Compound	Symmetry	Method	Electron effective mass m* [m₀]
SbBr3F2	P21/c	ML-r2SCAN+rVV10	0.69
Sr3Ca2Tl4In6S20	Cc	ML-DFT-r2SCAN	0.41
CaMgGeO4	Cmcm	ML-DFT-r2SCAN	0.40
BeP2	Pna21	ML-DFT-r2SCAN	0.60
Fr2ReCl6	Fm-3m	ML-r2SCAN+rVV10	3.9
Ti2Cu4Si2O11	C2	ML-r2SCAN+U	7.3
C12H22ClNO4	P21	ML-r2SCAN+rVV10	8.7
Zr2CoRhAs2	Pm	ML-DFT-r2SCAN	2.47